Machine-learning estimates for known or invented materials

- Al8ZnIn7Sb14P3 (101) in I-42d, from the bulk band edges: ML-r2SCAN+rVV10 IP 4.86 eV
- Ti3O3N2 in Cmcm, Ga incorporated on the Ti sublattice: ML-DD-RSH-CAM (remark: further charges may be stable) acceptor ionization energy (0/1-) 0.59 eV
- ScZrSe4 in P2/m: ML-r2SCAN+rVV10 bulk modulus 34.7 GPa
- NaTaO3 (30-1) in C2/c: ML-r2SCAN E_surf 0.72 J m-2
- Hf3GeO8 in I-42m: ML-r2SCAN average linear thermal expansion coefficient at 300 K 7.1 ppm/°C
- TiTe2/1L WSSe (S side down) contact: ML-r2SCAN+rVV10 with HSE06 band edges (remark: this method failed a lab check) electron barrier height 0.96 eV
- Ba6Cu23In (210) in Fm-3m: ML-r2SCAN E_surf 0.70 J m-2
- Fm-3m Fe3Si(110) on I-42m Cu2CdSiTe4(001): ML-r2SCAN+rVV10 with HSE06 band edges (remark: this method failed a lab check) electron barrier height 0.73 eV